Machine-learning estimates, not calculations

monoclinic ZrO2, (In_Zr + N_i) complex by ML-predicted HSE06 => complex binding energy for In_Zr× + N_i••• -> (In_Zr-N_i)••• (energy released on pairing) 0.88 eV
4H-SiC, (Li_C + Sc_Si) complex by ML-predicted HSE06 => complex binding energy for Li_C′ + Sc_Si′ -> (Li_C-Sc_Si)′′ (energy released on pairing) 0.55 eV
cubic BN, (Si_B + Sn_B) complex by surrogate HSE06 => complex binding energy for Fermi energy at the conduction band edge (energy released on pairing) 1.32 eV
baddeleyite-type HfO2, (Ta_Hf + Ti_Hf) complex by estimated HSE06 => complex binding energy for Ta_Hf• + Ti_Hf′ -> (Ta_Hf-Ti_Hf)× (energy released on pairing) 0.34 eV